A machine-learned model estimated all of the following values to approximate the stated functional; they are not calculations or measurements. Some random noise has been added.

The predicted pair binding energy (positive means attraction) for neutral defects for interstitial Mn next to interstitial S in cubic BAs (F-43m), using estimated DFT-HSE06, is 1.91 eV.
The estimated DFT-HSE06 value of the binding energy (separated minus paired, all defects neutral) for the Mn_Te substitutional defect and an extra Na atom on the monolayer in adjacent positions in the MoTe$_{2}$ monolayer lattice is 1.6 eV.
System: vanadium on Si's site next to interstitial N in HfSiO4 (I41/amd); functional: estimated DFT-HSE06; E_bind (energy cost of separating the pair) for neutral pair from neutral constituents: 5.1 eV.
Here the association energy for neutral defects (isolated defects minus complex) for a defect pair of silver in an interstitial position and a nitrogen-site vacancy (Ag_{i}–V_{N}) in GaN is given by estimated DFT-HSE06 as 3.82 eV.
The estimated DFT-HSE06 binding energy of the complex (neutral defects, > 0 is attractive) for a defect pair of arsenic substituting for lanthanum and fluorine substituting for oxygen in hexagonal lanthana is 0.56 eV.
Evaluating the binding energy (positive if they attract) (between neutral defects) for the Sn_Hf–Auᵢ center in zircon-type HfO₄Si with estimated DFT-HSE06 gives 0.6 eV.
Estimated DFT-HSE06 | F on P's site next to interstitial Co in zinc-blende InP (F-43m) | association energy for neutral defects (isolated defects minus complex) | about 1.9 eV
Property: binding energy (neutral defects, positive = bound); system: interstitial Cl next to interstitial Cu in 3C-SiC (F-43m); estimated DFT-HSE06 value: about 1.61 eV.
When a Cl interstitial defect neighboring an O interstitial defect in gallium arsenide GaAs is treated with estimated DFT-HSE06, the binding energy (positive if they attract) (between neutral defects) is 0.3 eV.
Estimated DFT-HSE06 binding energy of the complex for neutral pair from neutral constituents (positive means attraction) for S replacing N neighboring As replacing N in wurtzite GaN: about 0.82 eV.
If you need the pairing energy (positive = bound) for neutral pair from neutral constituents for the Sr-Nb pair (Sr_Al–Nb_Al) in alpha-aluminum(III) oxide, estimated DFT-HSE06 gives about 7.1 eV.
For the As_{Ca}–As_{F} pair in calcium fluoride (CaF2) (Fm-3m, #225), the estimated DFT-HSE06 binding energy (neutral pair from neutral constituents, energy released on pairing) is about 5.92 eV.
